1. Ag5K10Se12Ta5Te8 (Fddd): ML-r²SCAN+rVV10 and r²SCAN strongest infrared line 248 cm-1
2. AlIn5La2 (Amm2): ML-r²SCAN rms Fermi velocity 6.0 ×10⁵ m/s
3. AgO5PZr (C2/c), 300 K: ML-r²SCAN isochoric heat capacity 2.2 MJ/(m³ K)
4. Ni2O6Sm (P42/mnm): ML-r²SCAN+U (remark: 4f moments left out) log moment slope with log volume 2.0
5. C5CrFeMn4PtSr (P21/m): ML-r²SCAN interband ε2 (1.25 eV) 25
6. Ir8Mo9Ta12W3 (R3): ML-r²SCAN universal anisotropy index 0.14
7. NNb3Zn3 (P42/mmc): ML-r²SCAN permittivity at 633 nm (ε2) 23
8. IrNa6O6 (R-3): ML-r²SCAN shifted to the HSE06 gap refractive index at 589 nm (across c) 2.4
9. Br6LiScV (P-31c): ML-r²SCAN+U distance to the next conduction band of its spin 0.0 eV
10. KHTiO3 (P21): ML-r²SCAN and r²SCAN+rVV10 highest polar longitudinal frequency 3072 cm-1
11. BaGe2Pd (Cmcm): ML-r²SCAN interband ε2 (0.75 eV) 29
12. C2Er2Te (C2/m): ML-r²SCAN+rVV10 (remark: 4f moments left out) magnetic moment 0.00 μB/atom
13. Ca3TeO6 (R-3): ML-HSE estimated least direct gap with spin-orbit coupling 5.4 eV
14. calcium titanium trioxide (C2/c), 300 K: ML-r²SCAN heat capacity weighted anharmonic linewidth percent of frequency 3.6
15. manganese(II) orthogermanate (Pnma), (2 1 0) face, from the bulk band edges: ML-HSE electron affinity 3.5 eV
16. Cu3S2Te2Ti (Cmm2): ML-r²SCAN+rVV10 vibrational free energy (50 K) 32 meV/atom